{"formula": "Ca2 In3 Mg1 Rh2", "sg": "Cm, #8", "xc": "ML-r²SCAN", "plasma frequency [eV]": 4.16}
{"formula": "Ru1 Tm1 Zn1", "sg": "Pnma, #62", "xc": "ML-r²SCAN", "plasma frequency [eV]": 3.40}
{"formula": "CaNiCN", "sg": "P4/nmm", "xc": "ML-r²SCAN", "plasma frequency [eV]": 3.20}
{"formula": "Ca3 Rh3 Zn8", "sg": "Immm, #71", "xc": "ML-r²SCAN", "plasma frequency [eV]": 4.01}